Values estimated by a neural network for real and hypothetical materials.

Calculations on the β-Al₁.₂₅In₀.₂₅Ga₀.₅O₃/β-(Al₀.₆₂₅Ga₀.₃₇₅)₂O₃ interface grown on β-AlGaO₃(010) with an ML model of a dielectric-dependent hybrid+SOC (remark: this method failed a lab check) yield an electron barrier from the first layer into the second of 0.7 eV.
With an ML model of a dielectric-dependent hybrid+SOC, we obtain for the β-Al₀.₇₅In₀.₅Ga₀.₇₅O₃/β-AlIn₀.₂₅Ga₀.₇₅O₃ interface grown on β-Al₀.₇₅Ga₁.₂₅O₃(001) (remark: this method failed a lab check) an electron barrier from the first layer into the second of 0.6 eV.
Calculations on the Ba₀.₅Pb₀.₅ZrO₃/SrZr₀.₂₅Sn₀.₇₅O₃ interface grown on LaScO₃(001) with an ML model of a dielectric-dependent hybrid+SOC (remark: this method failed a lab check) yield an electron barrier from the first layer into the second of 0.1 eV.
With an ML model of a dielectric-dependent hybrid+SOC, we obtain for BaHf0.5Ti0.5O3/BaHf0.5Sn0.5O3 on Sr0.5Pb0.5ZrO3(001) (remark: this method failed a lab check) an electron barrier from the first layer into the second of 2.1 eV.
With an ML model of a dielectric-dependent hybrid+SOC, we obtain for the β-Al₀.₂₅In₀.₅Ga₁.₂₅O₃/β-Al₀.₇₅In₀.₂₅GaO₃ interface grown on β-In₀.₂₅Ga₁.₇₅O₃(010) (remark: this method failed a lab check) an electron barrier from the first layer into the second of 0.8 eV.
Calculations on PbSn0.75Ti0.25O3/SrSnO3 on Ba0.5Pb0.5ZrO3(001) with an ML model of a dielectric-dependent hybrid+SOC (remark: this method failed a lab check) yield an electron barrier from the first layer into the second of -0.5 eV.
Calculations on the β-Al₀.₅In₀.₅GaO₃/β-Al₀.₅In₀.₂₅Ga₁.₂₅O₃ interface grown on β-Al₀.₅Ga₁.₅O₃(001) with an ML model of a dielectric-dependent hybrid+SOC (remark: this method failed a lab check) yield an electron barrier from the first layer into the second of 0.3 eV.
Calculations on the β-(Al₀.₇₅In₀.₂₅)₂O₃/β-(Al₀.₂₅Ga₀.₇₅)₂O₃ interface grown on β-Al₀.₂₅Ga₁.₇₅O₃(010) with an ML model of a dielectric-dependent hybrid+SOC (remark: this method failed a lab check) yield an electron barrier from the first layer into the second of -0.3 eV.
With an ML model of a dielectric-dependent hybrid+SOC, we obtain for the AgNbO₃/KTaO₃ interface grown on SrTiO₃(001) (remark: this method failed a lab check) an electron barrier from the first layer into the second of 0.6 eV.
With an ML model of a dielectric-dependent hybrid+SOC, we obtain for the β-(Al₀.₇₅Ga₀.₂₅)₂O₃/β-(Al₀.₃₇₅Ga₀.₆₂₅)₂O₃ interface grown on β-Al₀.₅In₀.₂₅Ga₁.₂₅O₃(001) (remark: this method failed a lab check) an electron barrier from the first layer into the second of -0.6 eV.
With an ML model of a dielectric-dependent hybrid+SOC, we obtain for the SrGeO₃/AgTa₀.₂₅Nb₀.₇₅O₃ interface grown on SrTiO₃(001) (remark: this method failed a lab check) an electron barrier from the first layer into the second of 0.8 eV.
Calculations on the β-(Al₀.₇₅In₀.₂₅)₂O₃/β-AlIn₀.₅Ga₀.₅O₃ interface grown on β-Bi₂O₃(001) with an ML model of a dielectric-dependent hybrid+SOC (remark: this method failed a lab check) yield an electron barrier from the first layer into the second of -0.7 eV.
Calculations on β-In0.5Ga1.5O3/β-AlIn0.25Ga0.75O3 on β-Ga2O3(010) with an ML model of a dielectric-dependent hybrid+SOC (remark: this method failed a lab check) yield an electron barrier from the first layer into the second of 1.1 eV.
Calculations on the LaScO₃/LaAl₀.₅In₀.₅O₃ interface grown on NdScO₃(001) with an ML model of a dielectric-dependent hybrid+SOC (remark: this method failed a lab check) yield an electron barrier from the first layer into the second of 0.0 eV.
With an ML model of a dielectric-dependent hybrid+SOC, we obtain for β-AlGaO3/β-Al1.5In0.5O3 on β-Ga2O3(010) (remark: this method failed a lab check) an electron barrier from the first layer into the second of -0.3 eV.
Calculations on the β-AlIn₀.₂₅Ga₀.₇₅O₃/β-(Al₀.₇₅In₀.₂₅)₂O₃ interface grown on β-Al₁.₂₅In₀.₅Ga₀.₂₅O₃(010) with an ML model of a dielectric-dependent hybrid+SOC (remark: this method failed a lab check) yield an electron barrier from the first layer into the second of 0.2 eV.
With an ML model of a dielectric-dependent hybrid+SOC, we obtain for PbTiO3/SrSn0.5Ge0.5O3 on LaAl0.25Sc0.75O3(001) (remark: this method failed a lab check) an electron barrier from the first layer into the second of -0.4 eV.
With an ML model of a dielectric-dependent hybrid+SOC, we obtain for the KNbO₃/AgNb₀.₇₅Sb₀.₂₅O₃ interface grown on AmScO₃(001) (remark: this method failed a lab check) an electron barrier from the first layer into the second of 0.1 eV.
With an ML model of a dielectric-dependent hybrid+SOC, we obtain for the PbHfO₃/KTaO₃ interface grown on SrHf₀.₇₅Sn₀.₂₅O₃(001) (remark: this method failed a lab check) an electron barrier from the first layer into the second of -0.6 eV.
With an ML model of a dielectric-dependent hybrid+SOC, we obtain for the LaScO₃/K₀.₅Ag₀.₅NbO₃ interface grown on BiLuO₃(001) (remark: this method failed a lab check) an electron barrier from the first layer into the second of -3.1 eV.
Calculations on the Sr₀.₅Ca₀.₅SnO₃/Ba₀.₅Ca₀.₅TiO₃ interface grown on NaTa₀.₂₅Nb₀.₇₅O₃(001) with an ML model of a dielectric-dependent hybrid+SOC (remark: this method failed a lab check) yield an electron barrier from the first layer into the second of -0.7 eV.
Calculations on the BaSnO₃/BaSn₀.₅Ge₀.₅O₃ interface grown on SrTiO₃(001) with an ML model of a dielectric-dependent hybrid+SOC (remark: this method failed a lab check) yield an electron barrier from the first layer into the second of -1.4 eV.
Calculations on β-Lu2O3/β-Al0.5Ga1.5O3 on β-AlGaO3(010) with an ML model of a dielectric-dependent hybrid+SOC (remark: this method failed a lab check) yield an electron barrier from the first layer into the second of -1.1 eV.
Calculations on the β-Al₀.₇₅In₀.₅Ga₀.₇₅O₃/β-Al₀.₂₅In₀.₂₅Ga₁.₅O₃ interface grown on β-AlGaO₃(−201) with an ML model of a dielectric-dependent hybrid+SOC (remark: this method failed a lab check) yield an electron barrier from the first layer into the second of 0.0 eV.